A fitted model's guesses for materials that may not exist

Crystal	Theory	Remark	Threshold shift [V]
stack with a mixed oxide of actinium (50%) and thulium (50%) between amorphous SiO₂ and amorphous HfO₂	ML-r2SCAN meta-GGA	a learned potential made the glass; this method failed a lab check; the HfO2 is largely crystalline	-0.433
stack with a mixed oxide of cerium (75%) and silver (25%) between amorphous SiO₂ and amorphous HfO₂	ML-r2SCAN meta-GGA	a learned potential made the glass; this method failed a lab check; the HfO2 is largely crystalline	-0.571
stack with a mixed oxide of aluminum (50%) and gallium (50%) between amorphous SiO₂ and amorphous HfO₂	ML-r2SCAN meta-GGA	a learned potential made the glass; this method failed a lab check; the HfO2 is largely crystalline	0.166
stack with a mixed oxide of lead (75%) and silver (25%) between amorphous SiO₂ and amorphous HfO₂	ML-r2SCAN meta-GGA	a learned potential made the glass; this method failed a lab check; the HfO2 is largely crystalline	-0.926
stack with a mixed oxide of lutetium (50%) and protactinium (50%) between amorphous SiO₂ and amorphous HfO₂	ML-r2SCAN meta-GGA	a learned potential made the glass; this method failed a lab check; the HfO2 is largely crystalline	-0.093
stack with a mixed oxide of silver (50%) and samarium (50%) between amorphous SiO₂ and amorphous HfO₂	ML-r2SCAN meta-GGA	a learned potential made the glass; this method failed a lab check; the HfO2 is largely crystalline	-0.842
amorphous SiO2/HfO2 with an oxide layer of 75% Pm and 25% Ti	ML-r2SCAN meta-GGA	a learned potential made the glass; this method failed a lab check; the HfO2 is largely crystalline	-0.407
amorphous SiO2/HfO2 with an oxide layer of 50% Mg and 50% Y, at 3.6×10¹⁴ cations/cm²	ML-r2SCAN meta-GGA	a learned potential made the glass; this method failed a lab check; the HfO2 is largely crystalline	-0.371
amorphous SiO₂/HfO₂ with a mixed-oxide dipole layer (50% Dy, 50% Lu, 3.6×10¹⁴ cations/cm²)	ML-r2SCAN meta-GGA	a learned potential made the glass; this method failed a lab check; the HfO2 is largely crystalline	-0.309
amorphous SiO₂/HfO₂ with a mixed-oxide dipole layer (50% Li, 50% Sn, 3.6×10¹⁴ cations/cm²)	ML-r2SCAN meta-GGA	a learned potential made the glass; this method failed a lab check; the HfO2 is largely crystalline	-0.470
amorphous SiO₂/HfO₂ with a mixed-oxide dipole layer (50% W, 50% Ra, 3.6×10¹⁴ cations/cm²)	ML-r2SCAN meta-GGA	a learned potential made the glass; this method failed a lab check; the HfO2 is largely crystalline	-0.818
stack with a mixed oxide of lutetium (75%) and samarium (25%) between amorphous SiO₂ and amorphous HfO₂	ML-r2SCAN meta-GGA	a learned potential made the glass; this method failed a lab check; the HfO2 is largely crystalline	-0.300
amorphous SiO2/HfO2 with an oxide layer of 50% In and 50% Tl	ML-r2SCAN meta-GGA	a learned potential made the glass; this method failed a lab check; the HfO2 is largely crystalline	-0.779
stack with a mixed oxide of tungsten (75%) and strontium (25%) between amorphous SiO₂ and amorphous HfO₂	ML-r2SCAN meta-GGA	a learned potential made the glass; this method failed a lab check; the HfO2 is largely crystalline	-0.499
amorphous SiO2/HfO2 with an oxide layer of 50% Te and 50% V	ML-r2SCAN meta-GGA	a learned potential made the glass; this method failed a lab check; the HfO2 is largely crystalline	-0.665
stack with a mixed oxide of niobium (50%) and vanadium (50%) between amorphous SiO₂ and amorphous HfO₂	ML-r2SCAN meta-GGA	a learned potential made the glass; this method failed a lab check; the HfO2 is largely crystalline	-0.267
stack with a mixed oxide of niobium (75%) and titanium (25%) between amorphous SiO₂ and amorphous HfO₂	ML-r2SCAN meta-GGA	a learned potential made the glass; this method failed a lab check; the HfO2 is largely crystalline	-0.198
amorphous SiO2/HfO2 with an oxide layer of Tl, at 3.6×10¹⁴ cations/cm²	ML-r2SCAN meta-GGA	a learned potential made the glass; this method failed a lab check; the HfO2 is largely crystalline	-1.157
stack with a mixed oxide of tin (50%) and molybdenum (50%) between amorphous SiO₂ and amorphous HfO₂	ML-r2SCAN meta-GGA	a learned potential made the glass; this method failed a lab check; the HfO2 is largely crystalline	-0.191
amorphous SiO₂/HfO₂ with a mixed-oxide dipole layer (50% Tm, 50% In, 3.6×10¹⁴ cations/cm²)	ML-r2SCAN meta-GGA	a learned potential made the glass; this method failed a lab check; the HfO2 is largely crystalline	-0.172
stack with a mixed oxide of samarium (50%) and uranium (50%) between amorphous SiO₂ and amorphous HfO₂	ML-r2SCAN meta-GGA	a learned potential made the glass; this method failed a lab check; the HfO2 is largely crystalline	-0.241
stack with a mixed oxide of lutetium (75%) and cerium (25%) between amorphous SiO₂ and amorphous HfO₂	ML-r2SCAN meta-GGA	a learned potential made the glass; this method failed a lab check; the HfO2 is largely crystalline	-0.321
stack with a mixed oxide of lithium (75%) and lead (25%) between amorphous SiO₂ and amorphous HfO₂	ML-r2SCAN meta-GGA	a learned potential made the glass; this method failed a lab check; the HfO2 is largely crystalline	-0.993
stack with a mixed oxide of sodium (75%) and beryllium (25%) between amorphous SiO₂ and amorphous HfO₂	ML-r2SCAN meta-GGA	a learned potential made the glass; this method failed a lab check; the HfO2 is largely crystalline	-1.317